Properties predicted by machine learning for known or invented materials.

LaNbMo$_3$N$_5$ (space group Pnma, no. 62)
functional: ML-PBEsol
energy of formation: -1.00 eV/atom

Rh$_{32}$Si$_{15}$B (space group Cm, no. 8)
functional: ML-r2SCAN
bulk modulus: 240 GPa

ReO$_3$ contact on AlGaAs$_2$(001)
functional: ML-r2SCAN
interface energy: -2.79 J/m²

Re$_2$OsC (space group P6$_3$/mmc, no. 194)
functional: ML-r2SCAN
shear modulus: 246 GPa

Fe$_2$Sn$_2$S$_7$(221) surface (space group P4/nmm, no. 129), from the bulk band edges
functional: ML-r2SCAN
ionization energy: 5.97 eV

BaSi$_2$Te$_5$ (space group Fd-3m, no. 227)
functional: ML-r2SCAN+rVV10
shear modulus: 10.0 GPa

monoclinic MnNH·NH₃ (space group P2₁/c, #14)
functional: ML-r2SCAN+U+rVV10
energy of formation: -0.37 eV/atom

Li$_2$Mg$_3$SeO$_8$ (space group C2/m, no. 12)
functional: ML-HSE06
estimated band gap: 4.18 eV